Within ML-r2SCAN+rVV10, the Y(0001)/PtTe<sub>2</sub> monolayer contact is found to have a unrelaxed work of separation of 2.1 J/m².

Within ML-r2SCAN+U, Ti<sub>2</sub>GeO<sub>5</sub> (No. 1) is found to have a predicted band gap of 1.3 eV.

Within ML-r²SCAN, triclinic Ca2Tb2Nb3TlSO12 (P1) (remark: 4f levels left out) is found to have a predicted band gap of 2.0 eV.

Fm-3m Pb(100) on Pmc21 AlGaN2(100) [wurtzite (11-20)] was studied in ML-r2SCAN+rVV10 (remark: this method failed a lab check), where its work of separation equals 1.0 J/m².

Within ML-HSE, holmium on the calcium site (Ho<sub>Ca</sub>) in CaZn<sub>2</sub>Sb<sub>2</sub> (No. 164) (remark: further charges may be stable; 4f levels left out) is found to have a transition level above valence band (+1/0) of 0.5 eV.

Zn<sub>6</sub>Ag<sub>17</sub>Au<sub>3</sub> (No. 88) was studied in ML-r²SCAN, where its predicted band gap equals 0.0 eV.

KLiZn<sub>6</sub>Te<sub>12</sub>O<sub>31</sub> (No. 11) was studied in ML-r²SCAN, where its static permittivity equals 17.

Within ML-r2SCAN+rVV10, the (10-13) surface of CsRbSc2O4 (P-6m2) is found to have an ionization potential of 2.8 eV.

Within ML-r²SCAN, NdSmGa<sub>2</sub>O<sub>6</sub> (No. 11) (T = 300 K) is found to have an isotopically pure lattice thermal conductivity of 6 W/(m K).

NaLiV<sub>2</sub>Co<sub>2</sub>O<sub>8</sub> (No. 10) was studied in ML-r2SCAN+U, where its energy of formation equals -2.1 eV per atom.

glassy ZrSiBaO<sub>x</sub>N<sub>y</sub> (Zr:Si:Ba = 44:36:20, O:N = 86:14) was studied in ML-r2SCAN with HSE06's shift (remark: a learned potential made the glass; this method failed a lab check), where its predicted Tauc gap equals 4.3 eV.

a WSi<sub>2</sub>/β-Ga<sub>2</sub>O<sub>3</sub>(100) Schottky junction was studied in ML-r²SCAN, where its interface energy equals 1.4 J/m².